A fitted model's guesses for real and hypothetical materials (not calculations).

amorphous Ge32Se43S25 (at.%) / an ML model of a learned potential / density: 3.4 g/cm³
amorphous As20Se74S6 (at.%) / an ML model of a learned potential / density: 4.1 g/cm³
amorphous Ga27Si18Te25S30 (at.%) / an ML model of a learned potential / density: 3.7 g/cm³
amorphous (Al2O3)0.283(MgO)0.4(SiO2)0.221(Sc2O3)0.097 / an ML model of a learned potential / density: 2.9 g/cm³
amorphous (SiO2)0.639(Al2O3)0.259(Ta2O5)0.102 / an ML model of a learned potential / density: 3.2 g/cm³
amorphous Y61Si22Ta17 oxide / an ML model of a learned potential / density: 5.2 g/cm³
amorphous Al13Sb7Te36Se44 (at.%) / an ML model of a learned potential / density: 4.9 g/cm³
amorphous Mg47As36Ge17 oxynitride with 20% N / an ML model of a learned potential / density: 3.6 g/cm³